Approximate values from a learned model for known or invented materials.

When a crystalline TiVN2 electrode on alumina, interfacial oxygen 4.5 nm⁻² is calculated with ML-r2SCAN (remark: a learned potential made the glass; this method failed a lab check), the effective work function of the metal on the dielectric is 5.63 eV.
When molybdenum(110)/rock salt-structured potassium chloride (110) is calculated with ML-r²SCAN+rVV10 with HSE06 band edges, the ΦBn is 1.83 eV.
We ran ML-r²SCAN+rVV10 on Li2CuGeSe4(001) (I-42m, no. 121) and found that its vacuum work function is 5.16 eV.
We ran ML-r²SCAN+rVV10 on C2/c Ta2O5(111) on F-43m SiGe(110) (remark: this method failed a lab check) and found that its W_sep is 1.19 J/m^2.
When KSiF5 (P2_1/c, no. 14) is calculated with ML-r2SCAN, the predicted E_gap is 7.71 eV.
We ran ML-r2SCAN on Ti10Be6Cu4C15 (R-3m, no. 166) and found that its bulk modulus B is 227 GPa.
We ran ML-r2SCAN on Sc2Ru3Zn (P2_1/c, no. 14) and found that its formation enthalpy is -0.38 eV/atom.
We ran ML-r2SCAN on CaYPd(71-2) (C2/m, no. 12) and found that its H adsorption energy (r2SCAN) is -0.90 eV.
We ran ML-r2SCAN on Sr2Mg3In4Al (P1, no. 1) and found that its bulk modulus B is 41.0 GPa.
When calcium metaniobate(11-1) (C2, no. 5) (from the bulk band edges) is calculated with ML-HSE06, the valence band maximum below the vacuum level is 8.28 eV.
When nickel(111)/rock salt-structured strontium oxide (001) is calculated with ML-r²SCAN+rVV10 with HSE06 band edges, the ΦBn is 2.36 eV.
When Mg14NiIr7Pd2Rh8 (P2/m, no. 10) is calculated with ML-r2SCAN, the intrinsic resistivity at 300 K is 8.6 micro-ohm cm.
We ran ML-r2SCAN on the (01-12) surface of Sc10Cu11Au4 (R-3m) and found that its vacuum work function is 3.47 eV.
We ran ML-r²SCAN+rVV10 with HSE06 band edges on aluminum at the molybdenum position (AlMo) in ordered W0.5Mo0.5Se2 (Cmm2, no. 35) (in the growth limit that most favours this defect) (remark: further charges may be stable) and found that its energy of defect formation with the Fermi level at the gap centre is 1.01 eV.
We ran ML-DD-r²SCANH with spin-orbit coupling on Sc4Ag4S7O (C2/m, no. 12) and found that its predicted E_gap is 2.31 eV.
When the (110) surface of Zr2IrAl (P21/m) is calculated with ML-r2SCAN, the vacuum work function is 3.91 eV.
We ran ML-r²SCAN+rVV10 on AlCrBi2W2O12 (Pna21) and found that its bulk modulus B is 140 GPa.
We ran ML-r²SCAN with HSE06 band edges on platinum deposited on c-BN(001) (remark: this method failed a lab check) and found that its ΦBn is 3.46 eV.
When Pd3Pb deposited on F-terminated diamond(001) is calculated with ML-r²SCAN with HSE06 band edges (remark: this method failed a lab check), the ΦBn is 1.39 eV.
When β-Al0.5In0.25Ga1.25O3/β-AlIn0.25Ga0.75O3 on β-Al0.5Ga1.5O3(−201) is calculated with an ML model of a dielectric-dependent hybrid with spin–orbit coupling (remark: this method failed a lab check), the valence-band edge of β-Al0.5In0.25Ga1.25O3 above that of β-AlIn0.25Ga0.75O3 is 0.21 eV.
We ran ML-r²SCAN and r²SCAN+rVV10 on BaSrZnS3 (Pnma, no. 62) and found that its high-frequency dielectric constant is 4.93.
We ran ML-r²SCAN with HSE06 band edges on Ti2Cu3 deposited on indium arsenide (001) (remark: this method failed a lab check) and found that its ΦBn is -0.45 eV.
When P-3m1 Co2AlSi2(0001) on Pnma Cs2S(001) is calculated with ML-r²SCAN+rVV10 with HSE06 band edges (remark: this method failed a lab check), the ΦBn is 2.23 eV.
We ran ML-r2SCAN on a largely disordered BaCu electrode on zirconia (remark: a learned potential made the glass) and found that its rigid work of separation is 2.94 J/m^2.
We ran ML-r²SCAN+rVV10 with HSE06 band edges on a vacancy on the selenium sublattice (VSe) in YAg2ScSe4 (P2/m, no. 10) (remark: further charges may be stable) and found that its (0/1-) acceptor level above the valence band is 1.42 eV.
We ran ML-r2SCAN on Ba3B2(170) (Cmcm, no. 63) and found that its specific surface energy is 0.28 J/m^2.
When Ca4MgRuO8 (Cmmm) is calculated with ML-r²SCAN+U and HSE06, the high-frequency dielectric constant is 4.85.
We ran ML-r2SCAN on Sr2LuCuO4(101) (P4/mmm, no. 123) and found that its specific surface energy is 0.97 J/m^2.
When ZnBi10O16 (R3m, no. 160) is calculated with ML-HSE06, the predicted E_gap is 2.97 eV.
We ran ML-PBEsol on LuCoIn5 (C2/m) and found that its intrinsic resistivity at 300 K is 19.2 micro-ohm cm.
We ran ML-r2SCAN on a crystalline Ta3V electrode on alumina, interfacial oxygen 2 nm⁻² (remark: a learned potential made the glass; this method failed a lab check) and found that its effective work function of the metal on the dielectric is 3.99 eV.
We ran ML-r2SCAN on Ta29AsN50 (Cm, no. 8) and found that its average electron effective mass is 0.75 m₀.